Estimates, from a fitted model

# ML-estimated total thermal conductivity [W/(m K)]; ML-estimated average volume per atom [Å³ per atom]; ML-estimated incompressibility [gigapascals]; ML-estimated Debye temperature [kelvin]; ML-estimated melting temperature [K]
Cu4V2O9 2.55 11.54 73 415 1266
Sc0.3Yb1.7Si2O7 4.00 12.34 153 508 2143
LaCrSb 2.50 25.1 63 226 1659
CsLaTe2 [R-3m] 1.23 42.7 25.4 154 1490
Ho0.58Yb1.42Ge2O7 3.52 12.78 145 431 1987
K3AsS3 1.12 29.1 17.6 210 868
Cu3NbS3.81Se0.19 3.51 20.4 43.6 289 1403
Ba5Al2Sb6 [Pbam] 0.95 36.4 33.8 191 1401
CuCl3 1.68 23.8 12.7 180 386
CuSbSeCl2 [Cmcm] 0.88 23.1 36.6 210 674
CsCdBi 0.99 40.3 17.2 117 770
Zr0.9Ti0.1CoSb 11.9 18.46 134 393 1875
Nd2Si2Se7 0.79 25.8 44.3 221 1305
Nb4SbS8 [P63/mmc] 2.48 19.79 74 327 1577
Na3SrICrO7 1.12 14.18 57 358 1224
Hf0.7Zr0.3NiSn 6.8 18.74 129 362 1745
NaSeF5 1.02 15.00 16.8 234 467
CdBr 1.11 29.2 21.2 138 699
Sb2MoCl12O 0.74 27.2 10.6 154 384
K8Zn16.63Cu1.37Sb28 1.28 28.3 37.5 205 818
Sr2S3 1.98 25.5 47.9 283 1418
Sn3GeS8 2.19 25.4 20.1 207 982
NdTlS2 1.23 27.3 44.1 204 1533
BaCa2Zn3Sb2P2 1.56 24.8 51 277 1424
Sr0.07Ca0.93Fe2As2 2.84 17.49 63 251 1441
Li5InS4 3.75 18.17 39.2 373 1345
SiMn5S8 1.83 19.32 62 330 1407
SnBi2Ir4 [I4/mcm] 4.96 18.75 165 201 1423
Zn0.04Cr2.96O4 10.6 9.84 211 656 2327
Ho2Zn2O5 4.89 12.99 144 394 2061
Ge0.99In0.01 15.0 23.0 70 346 947
Gd1.12Ir0.9016Rh0.0784Se0.9 3.55 21.7 107 202 1771